Task: estimate the ML-r2SCAN+rVV10 result for Pd2ClOF in P4/n.
Answer: average electron effective mass 2.4 m₀

Task: estimate the ML-r2SCAN+rVV10 with HSE06 band edges result for Fm-3m PbS(100) on Pm-3m BaSnO3(110).
Answer: hole barrier from PbS into BaSnO3 2.8 eV

Task: estimate the ML-r2SCAN+rVV10 result for KSc4O2N3 in R-3m.
Answer: incompressibility 159 GPa

Q: What does ML-DFT-r2SCAN give for V3Si on ZnTe(110)?
A: The interfacial energy γ is 1.3 J/m2.

Task: estimate the ML-DFT-r2SCAN result for cubic Laves phase NaAu2.
Answer: bulk resistivity at room temperature 10 μΩ cm

Q: What does ML-DFT-r2SCAN give for La4AlAg7 in Fd-3m?
A: The bulk resistivity at room temperature is 105 μΩ cm.

Q: What does ML-r2SCAN+rVV10 give for MnPt(001) on a hexagonal BN(0001) substrate (remark: this method failed a lab check)?
A: The work of separation W_sep is 0.5 J/m2.

Q: What does ML-r2SCAN+rVV10 give for barium tetragermanate in Pmmn?
A: The incompressibility is 116 GPa.